Machine-learning estimates for known or invented materials (not first-principles results):

When S0.74Fe0.16Pb0.1 glass is calculated with ML-r2SCAN (remark: a learned potential made the glass), the ε(0) is 12.5.
When Te0.78Zn0.1Si0.07Hf0.05O1.9 glass is calculated with ML-r2SCAN (remark: a learned potential made the glass), the ε(0) is 18.9.
We ran ML-r2SCAN on amorphous In76Ga14Al10 oxide (remark: a learned potential made the glass) and found that its ε(0) is 14.9.
We ran ML-r2SCAN on amorphous Ti66Hf34 oxide (remark: a learned potential made the glass) and found that its ε(0) is 26.0.
When Al0.6Hf0.33Mg0.07O1.63 glass is calculated with ML-r2SCAN (remark: a learned potential made the glass), the ε(0) is 12.3.
We ran ML-r2SCAN on silicon boron magnesium oxynitride glass (Si0.59B0.32Mg0.09O1.384N0.244) (remark: a learned potential made the glass) and found that its ε(0) is 4.62.
We ran ML-r2SCAN on Hf0.34Ta0.35Zn0.31O1.86 glass (remark: a learned potential made the glass) and found that its ε(0) is 18.2.
When amorphous La37Nb33Ti30 oxide is calculated with ML-r2SCAN (remark: a learned potential made the glass), the ε(0) is 24.4.
We ran ML-r2SCAN on amorphous Si61Lu35Al4 oxide (remark: a learned potential made the glass) and found that its ε(0) is 7.37.
We ran ML-r2SCAN on amorphous Mo41P38Hf14B7 oxide (remark: a learned potential made the glass) and found that its ε(0) is 8.9.
When strontium titanium oxynitride glass (Sr0.63Ti0.37O0.758N0.408) is calculated with ML-r2SCAN (remark: a learned potential made the glass), the ε(0) is 15.6.
We ran ML-r2SCAN on lanthanum hafnium oxynitride glass (La0.83Hf0.17O1.114N0.314) (remark: a learned potential made the glass) and found that its ε(0) is 26.6.
When Zn0.6Ga0.2Al0.11In0.09O1.2 glass is calculated with ML-r2SCAN (remark: a learned potential made the glass), the ε(0) is 12.1.
When amorphous Al77Si12B11 oxynitride with 17% N is calculated with ML-r2SCAN (remark: a learned potential made the glass), the ε(0) is 7.9.
We ran ML-r2SCAN on Zn0.72Ga0.18W0.1O1.29 glass (remark: a learned potential made the glass) and found that its ε(0) is 13.5.
When amorphous Bi46Si42B12 oxide is calculated with ML-r2SCAN (remark: a learned potential made the glass), the ε(0) is 12.9.
We ran ML-r2SCAN on amorphous Ge55S30Ta15 (remark: a learned potential made the glass) and found that its ε(0) is 21.3.
We ran ML-r2SCAN on Sn0.39Al0.32Ga0.29O1.69 glass (remark: a learned potential made the glass) and found that its ε(0) is 12.0.
We ran ML-r2SCAN on Te0.69Al0.14Si0.13Zr0.04O1.93 glass (remark: a learned potential made the glass) and found that its ε(0) is 15.3.
We ran ML-r2SCAN on Si0.48La0.33Ca0.19O1.65 glass (remark: a learned potential made the glass) and found that its ε(0) is 12.5.
We ran ML-r2SCAN on amorphous Sb84Si16 oxide (remark: a learned potential made the glass) and found that its ε(0) is 13.2.
When amorphous Bi61Al28Se11 oxide is calculated with ML-r2SCAN (remark: a learned potential made the glass), the ε(0) is 19.4.
We ran ML-r2SCAN on Zn0.56Sr0.17La0.15Hf0.12O1.2 glass (remark: a learned potential made the glass) and found that its ε(0) is 16.0.
When hafnium aluminum yttrium oxynitride glass (Hf0.59Al0.33Y0.08O1.261N0.356) is calculated with ML-r2SCAN (remark: a learned potential made the glass), the ε(0) is 17.6.
When Hf0.58Zn0.31Ge0.11O1.69 glass is calculated with ML-r2SCAN (remark: a learned potential made the glass), the ε(0) is 16.6.
When Te0.62Zr0.21Bi0.13Al0.04O1.92 glass is calculated with ML-r2SCAN (remark: a learned potential made the glass), the ε(0) is 19.6.
We ran ML-r2SCAN on zirconium calcium hafnium oxynitride glass (Zr0.75Ca0.18Hf0.07O0.746N0.716) (remark: a learned potential made the glass) and found that its ε(0) is 25.8.
When La0.55Ta0.27Hf0.14Al0.04O1.84 glass is calculated with ML-r2SCAN (remark: a learned potential made the glass), the ε(0) is 22.0.
When Sn0.74Al0.13Zr0.07Zn0.06O1.88 glass is calculated with ML-r2SCAN (remark: a learned potential made the glass), the ε(0) is 14.5.
We ran ML-r2SCAN on amorphous Si69Y27Ni4 oxide (remark: a learned potential made the glass) and found that its ε(0) is 7.39.
When amorphous S55P45 oxide is calculated with ML-r2SCAN (remark: a learned potential made the glass), the ε(0) is 5.80.
When In0.32Ga0.27Zn0.22Al0.19O1.39 glass is calculated with ML-r2SCAN (remark: a learned potential made the glass), the ε(0) is 12.6.